Estimates for ideal, clean interfaces

{"formula": "interface between Sr (001) and BaO-terminated BaTiO₃ (001)", "xc": "ML-predicted r²SCAN+rVV10", "remark": "this method failed a lab check: a work of adhesion's change between two substrates", "ideal work of separation [J/m^2]": 0.42}
{"formula": "tetragonal NbAs (001)/cubic Ca₃SnO (100) stack", "xc": "ML-predicted r²SCAN+rVV10", "remark": "this method failed a lab check: work of separation", "ideal work of separation [J/m^2]": 1.69}
{"formula": "cubic Fe₃O₄ (100)/tetragonal Pb₂ZrTiO₆ (110) [perovskite (100)] stack", "xc": "ML-predicted r²SCAN+rVV10", "remark": "this method failed a lab check: work of separation", "ideal work of separation [J/m^2]": 2.15}
{"formula": "orthorhombic Cr₃C (001)/hexagonal Zn (0001) stack", "xc": "ML-predicted r²SCAN+rVV10", "ideal work of separation [J/m^2]": 3.58}
{"formula": "interface between CuZn (110) and TaSi₂ (0001)", "xc": "ML-predicted r²SCAN+rVV10", "remark": "this method has passed no lab check, and failed one on pairs that react", "ideal work of separation [J/m^2]": 3.13}
{"formula": "Ti(0001) on TiAl-ended Ti3AlC(111) (antiperovskite structure)", "xc": "ML-predicted r²SCAN+rVV10", "remark": "this method has passed no lab check, and failed one on pairs that react", "ideal work of separation [J/m^2]": 4.26}
{"formula": "cubic HfW₂ (110)/monoclinic LaTaO₄ (100) stack", "xc": "ML-predicted r²SCAN+rVV10", "remark": "this method failed a lab check: work of separation", "ideal work of separation [J/m^2]": 2.06}
{"formula": "cubic MgPd (110)/orthorhombic ScSi (111) stack", "xc": "ML-predicted r²SCAN+rVV10", "ideal work of separation [J/m^2]": 2.31}
{"formula": "orthorhombic RuB₂ (100)/hexagonal BaAgSb (112̄0) stack", "xc": "ML-predicted r²SCAN+rVV10", "remark": "this method failed a lab check: work of separation", "ideal work of separation [J/m^2]": 1.68}
{"formula": "Sr(111) on LaScO3(100) (orthorhombic perovskite structure)", "xc": "ML-predicted r²SCAN+rVV10", "remark": "this method failed a lab check: a work of adhesion's change between two substrates", "ideal work of separation [J/m^2]": 0.84}
{"formula": "cubic TmTl (111)/cubic Na₂Se (111) stack", "xc": "ML-predicted r²SCAN+rVV10", "remark": "this method failed a lab check: work of separation", "ideal work of separation [J/m^2]": 0.66}
{"formula": "orthorhombic Cu₂GeTe₃ (121)/orthorhombic Pd₇Se₄ (010) stack", "xc": "ML-predicted r²SCAN+rVV10", "ideal work of separation [J/m^2]": 1.57}
{"formula": "hexagonal Cd (0001)/hexagonal Ru (101̄0) stack", "xc": "ML-predicted r²SCAN+rVV10", "ideal work of separation [J/m^2]": 2.82}
{"formula": "R-3m Ti8C5(0001) on Fm-3m KCl(100)", "xc": "ML-predicted r²SCAN+rVV10", "remark": "this method failed a lab check: work of separation", "ideal work of separation [J/m^2]": 0.48}
{"formula": "trigonal TiTe₂ (0001)/tetragonal CaHCl (001) stack", "xc": "ML-predicted r²SCAN+rVV10", "remark": "this method failed a lab check: work of separation", "ideal work of separation [J/m^2]": 0.19}
{"formula": "interface between Ga (010) and VN (001)", "xc": "ML-predicted r²SCAN+rVV10", "remark": "this method has passed no lab check, and failed one on pairs that react", "ideal work of separation [J/m^2]": 1.34}
{"formula": "cubic Ba₃SnO (110)/hexagonal MnAs (101̄0) stack", "xc": "ML-predicted r²SCAN+rVV10", "ideal work of separation [J/m^2]": 0.98}
{"formula": "cubic Al (111)/cubic Cu (111) stack", "xc": "ML-predicted r²SCAN+rVV10", "ideal work of separation [J/m^2]": 2.99}
{"formula": "tetragonal BaS₃ (100)/trigonal ThCu₂P₂ (0001) stack", "xc": "ML-predicted r²SCAN+rVV10", "ideal work of separation [J/m^2]": 0.78}
{"formula": "rhombohedral Mo₃Te₄ (101̄1)/hexagonal GaS (0001) stack", "xc": "ML-predicted r²SCAN+rVV10", "remark": "this method failed a lab check: work of separation", "ideal work of separation [J/m^2]": 0.21}
{"formula": "tetragonal AgLaOS (001)/cubic TlCl (100) stack", "xc": "ML-predicted r²SCAN+rVV10", "ideal work of separation [J/m^2]": 0.78}
{"formula": "Fm-3m Fe3Al(100) on P43212 Cu2S(101)", "xc": "ML-predicted r²SCAN+rVV10", "remark": "this method failed a lab check: work of separation", "ideal work of separation [J/m^2]": 2.7}
{"formula": "tetragonal Mo₂N (001)/tetragonal FeGa₃ (001) stack", "xc": "ML-predicted r²SCAN+rVV10", "remark": "this method failed a lab check: work of separation", "ideal work of separation [J/m^2]": 3}
{"formula": "hexagonal Tm (101̄0)/hexagonal Sr (0001) stack", "xc": "ML-predicted r²SCAN+rVV10", "ideal work of separation [J/m^2]": 1.39}